Compound; Theory; Interfacial energy σ [J/m^2]
Gd3Si5/3C-SiC(001) Schottky junction; ML-r²SCAN; 1.9